Estimated by a model fitted to DFT

1. anti-ThCr2Si2-type Gd2BiO2(001) covered by orthorhombic perovskite SrNbO3(100): ML-estimated r2SCAN+rVV10 work of separation 1.91 J/m²